Within ML-r2SCAN with HSE06 band edges, carbon substituting for tantalum in La3O7Ta [C222_1, no. 20] (in the growth that favours it most) (remark: further charges may be stable) is found to have a formation energy with Fermi level in mid gap of 1.9 eV.
Interstitial Pd in MgP2 [P43212] (in the growth that favours it most) was studied in ML-r2SCAN with HSE06 band edges (remark: further charges may be stable), where its formation energy with Fermi level in mid gap equals 1.4 eV.